Wherever a method is named below, the value is a machine-learned estimate of what it would give, not a calculation or measurement. Some random noise has been added.

The binding energy (positive if they attract) (between neutral defects) that ML-HSE06 assigns to Br on N's site next to Hf on B's site in BN (F-43m) is 0.25 eV.
The ML-HSE06 value of the Eb (energy cost of separating the pair) for neutral pair from neutral constituents for a F dopant on an As site adjacent to an interstitial Nb atom in zinc-blende AlAs is 1.9 eV.
The ML-HSE06 pair binding energy for neutral pair from neutral constituents (positive = bound) for V_C-Hfᵢ in 3C-CSi (F-43m) is 3.9 eV.
Note on Ge on Ce's site next to Si on O's site in ceria (CeO2) (Fm-3m): complex binding energy (positive if bound) for neutral pair from neutral constituents with ML-HSE06 is 5.3 eV.
System: the Te–Cl complex (Te_O–Cl_O) in tetragonal germania; functional: ML-HSE06; binding energy (positive if they attract) (between neutral defects): -0.4 eV.
The ML-HSE06 functional places the pair binding energy (neutral defects, positive means attraction) for a vacancy of O next to Ge on Ti's site in rutile TiO2 (P42/mnm) at 0.5 eV.
The entry for the F_O–O_i center in anatase (titania) records the ML-HSE06 binding energy for neutral defects (energy cost of separating the pair) as about 2.0 eV.
We report the ML-HSE06 E_bind (neutral defects, energy cost of separating the pair) for the Hf_La–S_O pair in rhombohedral perovskite LaAlO3 as 1.27 eV.
ML-HSE06 | a pair made of a Ru interstitial and a Cu dopant on a Ge site in quartz-type germania | binding energy (neutral defects, positive means attraction) | 5.99 eV
ML-HSE06 pair binding energy (neutral charge states, negative if unbound) for molybdenum disulfide monolayer containing chlorine on the S sublattice and the Mo vacancy as nearest neighbours: about 2.5 eV.
The table lists the ML-HSE06 pairing energy (positive if bound) for neutral defects for F on Se's site next to interstitial F in 2H-WSe2 (P63/mmc) as 2.0 eV.
We report the ML-HSE06 binding energy (positive if they attract) (between neutral defects) for the Re-Ag pair (Re$_\text{Sr}$–Ag$_\text{i}$) in tetragonal O$_3$SrTi as about 3.2 eV.
Result for a Cl_O-Ta_Sn pair in tetragonal stannous oxide, ML-HSE06 level, pair binding energy for neutral defects (isolated defects minus complex): 0.30 eV.
